Estimates for ideal, clean interfaces

{"formula": "interface between Ba(110) and TaSi2(10−11) (C40 structure)", "xc": "ML-r2SCAN+rVV10", "remark": "this method has passed no lab check, and failed one on pairs that react", "work of separation [J/m^2]": 1.99}
{"formula": "Pm-3m ScF3(110) on Ibam Ba2ZnAs2(010)", "xc": "ML-r2SCAN+rVV10", "work of separation [J/m^2]": 0.49}